Estimated by a model fitted to DFT

{"compound": "cubic Mo3Ge (100)/fcc Ni (100)", "method": "surrogate r²SCAN+rVV10", "work of separation per unit area [J/m^2]": 4.87}
{"compound": "Co (0001) on rhombohedral trifluoride-type AlF3 (10−10)", "method": "surrogate r²SCAN+rVV10", "remark": "this method failed a lab check: a work of adhesion's change between two substrates", "interface separation energy [J/m^2]": 0.72}
{"compound": "α-Ga (111)/hexagonal LiPd (0001)", "method": "surrogate r²SCAN+rVV10", "work of separation per unit area [J/m^2]": 2.64}
{"compound": "Fddd Ag2SeO4(001) on Pnma TcP3(100)", "method": "surrogate r²SCAN+rVV10", "work of separation per unit area [J/m^2]": 1.65}
{"compound": "L12 CuAu3 (111)/cubic LaRu2 (111)", "method": "surrogate r²SCAN+rVV10", "work of separation per unit area [J/m^2]": 2.72}
{"compound": "rhombohedral Y2C (10-14)/orthorhombic IrSi (011)", "method": "surrogate r²SCAN+rVV10", "work of separation per unit area [J/m^2]": 3.17}
{"compound": "bcc Mo (110)/hexagonal Ru (10-11)", "method": "surrogate r²SCAN+rVV10", "work of separation per unit area [J/m^2]": 6.07}
{"compound": "P-6m2 MoP(10-10) on Fm-3m Co2MnSi(110)", "method": "surrogate r²SCAN+rVV10", "work of separation per unit area [J/m^2]": 3.19}
{"compound": "orthorhombic Hf3AlN (001)/hexagonal NiSb (10-11)", "method": "surrogate r²SCAN+rVV10", "work of separation per unit area [J/m^2]": 3.18}
{"compound": "Fd-3m YIr2(100) on P21/m ZrTe3(001)", "method": "surrogate r²SCAN+rVV10", "work of separation per unit area [J/m^2]": 1.81}
{"compound": "cubic Laves phase PrPt2 (100)/hexagonal Pd2Ge (10-10)", "method": "surrogate r²SCAN+rVV10", "work of separation per unit area [J/m^2]": 3.16}
{"compound": "cubic LaMg (110)/L12 HfIr3 (110)", "method": "surrogate r²SCAN+rVV10", "work of separation per unit area [J/m^2]": 4.49}
{"compound": "tetragonal PbClF (001)/tetragonal BiOCl (001)", "method": "surrogate r²SCAN+rVV10", "work of separation per unit area [J/m^2]": 0.41}
{"compound": "Zr (0001) on K-ended cubic perovskite-type KMgF3 (001)", "method": "surrogate r²SCAN+rVV10", "remark": "this method failed a lab check: a work of adhesion's change between two substrates", "interface separation energy [J/m^2]": 0.64}
{"compound": "hexagonal CrSb (10-10)/tetragonal SnO (001)", "method": "surrogate r²SCAN+rVV10", "remark": "this method failed a lab check: work of separation", "work of separation per unit area [J/m^2]": 0.36}
{"compound": "Zn (0001) on Hf-ended orthorhombic perovskite-type SrHfO3 (101)", "method": "surrogate r²SCAN+rVV10", "remark": "this method failed a lab check: a work of adhesion's change between two substrates", "interface separation energy [J/m^2]": 0.83}
{"compound": "Ni (111) on SnO2-ended cubic perovskite-type BaSnO3 (001)", "method": "surrogate r²SCAN+rVV10", "remark": "this method failed a lab check: a work of adhesion's change between two substrates", "interface separation energy [J/m^2]": 2.02}
{"compound": "cubic ScAs (100)/hexagonal MoN (10-10)", "method": "surrogate r²SCAN+rVV10", "work of separation per unit area [J/m^2]": 2.05}
{"compound": "P63/mmc La(0001) on Pm-3m ZrRu(100)", "method": "surrogate r²SCAN+rVV10", "work of separation per unit area [J/m^2]": 4.09}
{"compound": "P6222 NbSi2(10-10) on R-3 Y6WO12(01-12)", "method": "surrogate r²SCAN+rVV10", "remark": "this method failed a lab check: work of separation", "work of separation per unit area [J/m^2]": 2.13}
{"compound": "Au (001) on Pt-ended delafossite-type PtCoO2 (0001)", "method": "surrogate r²SCAN+rVV10", "remark": "this method has passed no lab check, and failed one on pairs that react", "interface separation energy [J/m^2]": 3.96}
{"compound": "Fdd2 Sr3As4(110) on Pm-3m BaSnO3(100)", "method": "surrogate r²SCAN+rVV10", "work of separation per unit area [J/m^2]": 1.53}
{"compound": "NaTl-type LiGa (111)/hexagonal Nd (0001)", "method": "surrogate r²SCAN+rVV10", "work of separation per unit area [J/m^2]": 1.46}
{"compound": "Pnma Sr3GeO(100) on F-43m ZnSe(110)", "method": "surrogate r²SCAN+rVV10", "work of separation per unit area [J/m^2]": 1.19}
{"compound": "trigonal Sc2C (0001)/Heusler Co2FeSi (110)", "method": "surrogate r²SCAN+rVV10", "work of separation per unit area [J/m^2]": 3.73}
{"compound": "hexagonal Zr (10-10)/monoclinic LaNbO4 (110)", "method": "surrogate r²SCAN+rVV10", "remark": "this method failed a lab check: work of separation", "work of separation per unit area [J/m^2]": 1.62}
{"compound": "cubic CdS (110)/orthorhombic SrN6 (011)", "method": "surrogate r²SCAN+rVV10", "work of separation per unit area [J/m^2]": 0.55}
{"compound": "tetragonal Nb3B2 (110)/monoclinic Lu2SiO5 (20-1)", "method": "surrogate r²SCAN+rVV10", "remark": "this method failed a lab check: work of separation", "work of separation per unit area [J/m^2]": 1.78}
{"compound": "tetragonal Ti4O5 (001)/hexagonal ScB2 (10-11)", "method": "surrogate r²SCAN+rVV10", "work of separation per unit area [J/m^2]": 2.76}
{"compound": "bcc Cs (110)/tetragonal Mo3B2 (201)", "method": "surrogate r²SCAN+rVV10", "work of separation per unit area [J/m^2]": 1.03}
{"compound": "Pm-3m Rb3AuO(110) on Fd-3m Ge(110)", "method": "surrogate r²SCAN+rVV10", "work of separation per unit area [J/m^2]": 0.63}
{"compound": "cubic CaS (100)/cubic C (111)", "method": "surrogate r²SCAN+rVV10", "work of separation per unit area [J/m^2]": 0.88}